Sr5Si3 on 4H-SiC(000-1) by ML-r²SCAN with HSE06 band edges (remark: this method failed a lab check) -> Schottky barrier height for electrons 2.41 eV
YSn₃ deposited on Ga₂AsSb (110) by ML-r²SCAN with HSE06 band edges (remark: this method failed a lab check) -> Schottky barrier height for electrons 0.10 eV
TiZn₂ deposited on Ge (110) by ML-r²SCAN with HSE06 band edges (remark: this method failed a lab check) -> Schottky barrier height for electrons 0.46 eV
Nb₃Ir deposited on AlN (101̄0) by ML-r²SCAN with HSE06 band edges (remark: this method failed a lab check) -> Schottky barrier height for electrons 2.66 eV
HfSn deposited on diamond (111) by ML-r²SCAN with HSE06 band edges (remark: this method failed a lab check) -> Schottky barrier height for electrons 3.96 eV
CrB on β-Ga2O3(001) by ML-r²SCAN with HSE06 band edges (remark: this method failed a lab check) -> Schottky barrier height for electrons 0.41 eV
Ni₂B deposited on Si (110), with Be segregation by ML-r²SCAN with HSE06 band edges (remark: this method failed a lab check) -> Schottky barrier height for electrons 0.56 eV
Pd₂B deposited on CdZnTe₂ (001) by ML-r²SCAN with HSE06 band edges (remark: this method failed a lab check) -> Schottky barrier height for electrons 0.73 eV
Gd₃Si₅ deposited on 4H-SiC (0001̄) by ML-r²SCAN with HSE06 band edges (remark: this method failed a lab check; 4f levels left out) -> Schottky barrier height for electrons 2.33 eV
ScCu deposited on AlN (101̄0) by ML-r²SCAN with HSE06 band edges (remark: this method failed a lab check) -> Schottky barrier height for electrons 2.48 eV
RuZn₃ deposited on AlGaN₂ (0001̄) by ML-r²SCAN with HSE06 band edges (remark: this method failed a lab check) -> Schottky barrier height for electrons 2.55 eV
Nb₃In deposited on ZnO (0001) by ML-r²SCAN with HSE06 band edges (remark: this method failed a lab check) -> Schottky barrier height for electrons -0.55 eV
Nb₃Au deposited on GaN (101̄0) by ML-r²SCAN with HSE06 band edges (remark: this method failed a lab check) -> Schottky barrier height for electrons 0.82 eV
PtBi deposited on GaN (0001) by ML-r²SCAN with HSE06 band edges (remark: this method failed a lab check) -> Schottky barrier height for electrons 0.87 eV
Ti₅Si₃ deposited on β-Ga₂O₃ (100) by ML-r²SCAN with HSE06 band edges (remark: this method failed a lab check) -> Schottky barrier height for electrons 0.14 eV
PdSn4 on AlN(000-1) by ML-r²SCAN with HSE06 band edges (remark: this method failed a lab check) -> Schottky barrier height for electrons 2.96 eV
ZrGa deposited on AlAs (001) by ML-r²SCAN with HSE06 band edges (remark: this method failed a lab check) -> Schottky barrier height for electrons 0.72 eV
V₂C deposited on Si (111) by ML-r²SCAN with HSE06 band edges (remark: this method failed a lab check) -> Schottky barrier height for electrons 0.48 eV
Ga deposited on diamond (100) by ML-r²SCAN with HSE06 band edges (remark: this method failed a lab check) -> Schottky barrier height for electrons 4.68 eV
NbO deposited on BAs (001) by ML-r²SCAN with HSE06 band edges (remark: this method failed a lab check) -> Schottky barrier height for electrons 1.50 eV
NbRh deposited on Si (110), with As segregation by ML-r²SCAN with HSE06 band edges (remark: this method failed a lab check) -> Schottky barrier height for electrons 0.45 eV
TaAl₃ deposited on SiGe (110) by ML-r²SCAN with HSE06 band edges (remark: this method failed a lab check) -> Schottky barrier height for electrons 0.61 eV
Be₄B deposited on AlN (0001) by ML-r²SCAN with HSE06 band edges (remark: this method failed a lab check) -> Schottky barrier height for electrons 2.57 eV
LaCu2 on InAlP2(001) by ML-r²SCAN with HSE06 band edges (remark: this method failed a lab check) -> Schottky barrier height for electrons 0.75 eV